Estimated by a model fitted to DFT

HfZrO4 (space group Pc), Mg on Hf's site next to Si on Zr's site, an ordered alloy / ML-predicted hybrid DFT (HSE06) / complex binding energy for EF at the CBM (isolated defects minus complex) -0.2 eV
carbon (space group Fd-3m, #227), substitutional magnesium adjacent to substitutional gallium / ML-predicted hybrid DFT (HSE06) / complex binding energy for (Ga_C-Mg_C)^{-} formed from Ga_C^{-} + Mg_C^{0} (isolated defects minus complex) 3.91 eV
monoclinic hafnium oxide (space group P21/c, #14), beryllium interstitial defect adjacent to yttrium on the hafnium site / surrogate hybrid DFT (HSE06) / complex binding energy for (Y_Hf-Be_i)^{+} formed from Y_Hf^{-} + Be_i^{2+} (isolated defects minus complex) 0.66 eV
zircon (ZrSiO4), chromium interstitial defect adjacent to indium on the silicon site / ML-hybrid DFT (HSE06) / complex binding energy for EF at the VBM (isolated defects minus complex) 0.69 eV
diamond cubic silicon, substitutional hafnium adjacent to substitutional gold / surrogate hybrid DFT (HSE06) / complex binding energy for (Au_Si-Hf_Si)^{-} formed from Au_Si^{-} + Hf_Si^{0} (isolated defects minus complex) 0.77 eV
beta-gallium oxide (space group C2/m, #12), gallium-site vacancy adjacent to a gallium-site vacancy / estimated hybrid DFT (HSE06) / complex binding energy for (V_Ga-V_Ga)^{6-} formed from V_Ga^{3-} + V_Ga^{3-} (isolated defects minus complex) -1.83 eV
cubic gallium phosphide, tantalum on the gallium site adjacent to selenium on the phosphorus site / ML-hybrid DFT (HSE06) / complex binding energy for (Se_P-Ta_Ga)^{0} formed from Se_P^{+} + Ta_Ga^{-} (isolated defects minus complex) 0.81 eV
β-silicon nitride (space group P63/m, #176), carbon on the nitrogen site adjacent to beryllium on the silicon site / estimated hybrid DFT (HSE06) / complex binding energy for (Be_Si-C_N)^{-} formed from Be_Si^{-} + C_N^{0} (isolated defects minus complex) 1.41 eV
wurtzite gallium nitride (space group P63mc, #186), hafnium on the gallium site adjacent to arsenic on the nitrogen site / estimated hybrid DFT (HSE06) / complex binding energy for EF at the CBM (isolated defects minus complex) -0.17 eV
α-Al2O3 (space group R-3c), Sb on Al's site next to Si on Al's site / estimated hybrid DFT (HSE06) / complex binding energy for neutral pair from neutral constituents (isolated defects minus complex) 1.45 eV
m-zirconia, rhenium on the zirconium site adjacent to sodium on the zirconium site / ML-predicted hybrid DFT (HSE06) / complex binding energy for (Na_Zr-Re_Zr)^{3-} formed from Na_Zr^{3-} + Re_Zr^{0} (isolated defects minus complex) 0.21 eV
cubic gallium arsenide, arsenic-site vacancy adjacent to iron on the gallium site / estimated hybrid DFT (HSE06) / complex binding energy for (Fe_Ga-V_As)^{2+} formed from Fe_Ga^{0} + V_As^{+} + h⁺ (isolated defects minus complex) 0.82 eV
bixbyite indium oxide (space group Ia-3, #206), tellurium on the oxygen site adjacent to beryllium on the indium site / ML-hybrid DFT (HSE06) / complex binding energy for (Be_In-Te_O)^{+} formed from Be_In^{-} + Te_O^{2+} (isolated defects minus complex) 2.5 eV
wurtzite aluminum nitride, aluminum-site vacancy adjacent to lutetium on the aluminum site / surrogate hybrid DFT (HSE06) / complex binding energy for (Lu_Al-V_Al)^{2-} formed from Lu_Al^{0} + V_Al^{2-} (isolated defects minus complex) 0.58 eV
HfSiO4 (space group I41/amd), C on Si's site next to a vacancy of Hf / surrogate hybrid DFT (HSE06) / complex binding energy for (C_Si-V_Hf)^{+} formed from C_Si^{0} + V_Hf^{+} (isolated defects minus complex) 1.49 eV
wurtzite zinc oxide (space group P63mc, #186), potassium interstitial defect adjacent to a chlorine interstitial defect / ML-hybrid DFT (HSE06) / complex binding energy for (Cl_i-K_i)^{2+} formed from Cl_i^{+} + K_i^{+} (isolated defects minus complex) -0.27 eV
hexagonal lanthanum oxide, iron interstitial defect adjacent to silicon on the lanthanum site / estimated hybrid DFT (HSE06) / complex binding energy for (Si_La-Fe_i)^{+} formed from Si_La^{+} + Fe_i^{0} (isolated defects minus complex) 0.9 eV
4H-silicon carbide, niobium on the carbon site adjacent to nitrogen on the carbon site / ML-predicted hybrid DFT (HSE06) / complex binding energy for (N_C-Nb_C)^{2+} formed from N_C^{+} + Nb_C^{+} (isolated defects minus complex) -0.12 eV
rutile SnO2 (space group P42/mnm), Mg on Sn's site next to Se on O's site / ML-estimated hybrid DFT (HSE06) / complex binding energy for (Mg_Sn-Se_O)^{2-} formed from Mg_Sn^{2-} + Se_O^{0} (isolated defects minus complex) 0.42 eV
argutite (germanium dioxide), nickel interstitial defect adjacent to beryllium on the germanium site / ML-hybrid DFT (HSE06) / complex binding energy for neutral pair from neutral constituents (isolated defects minus complex) 5.77 eV
CuAu-I ordered InGaAs2 (space group P-4m2), Si on Ga's site next to Ti on In's site, an ordered alloy / ML-hybrid DFT (HSE06) / complex binding energy for EF at the VBM (isolated defects minus complex) -0.29 eV
anatase TiO2 (space group I41/amd), Ge on Ti's site next to interstitial Co / surrogate hybrid DFT (HSE06) / complex binding energy for (Ge_Ti-Co_i)^{3+} formed from Ge_Ti^{0} + Co_i^{3+} (isolated defects minus complex) 0.18 eV